Formula & Theory & Interfacial energy γ [J/m²] \\
\hline
c-BN(110) with a Hf overlayer & ML-r2SCAN meta-GGA & 1.3 \\